Estimates, from a fitted model

# ML-estimated fundamental band gap [electron-volts]
GdYS3 = 2.17
Cs0.7Rb0.3SnI3 = 1.36
LiMgScF6 = 9.90
Cs2Ni3Te4 = 0.71
CuCo(CAs)4 = 1.97
Cu2Te0.97Se0.03S3 = 1.35
Tl2Ni3S4 = 1.01
CrAsSe = 0.61
BaAg2Ge9Te6Se6 = 0.80
Ge2.55In0.45Ru2 = 0.21
NdOCl0.08I0.92 = 4.43
Ga(AgS)3 = 1.90
Ba3Ho6C2O16 = 5.13
MgHCl = 5.63
strontium nitride (Sr3N2) = 0.99
In0.02Ga1.98GeTe3 = 0.86
AgSn0.3Sb0.7Se2 (Fm-3m, cubic) = 0.69
C5H7Br0.94N0.06O2Pd = 2.64
Ce5P2S9Cl3 = 2.42
cadmium selenate (CdSeO4) = 4.09
Li5NI2 (Immm, orthorhombic) = 2.88
Si0.94Bi0.06 = 0.60
Ni0.04Te0.96 = 0.35
CsIn(HfO3)2 = 4.31
Sr3Tb2O5Br2 = 4.87
KAsS2 = 2.23
TlGePS = 1.48
Ge0.95Sb0.05 = 0.52
K0.2Na0.8NbN2 = 1.96
CsInTe1.94S0.06 (I4/mcm, tetragonal) = 1.97
Bi0.08Sb1.92Te3 = 0.23
CaZnC2S6 = 3.44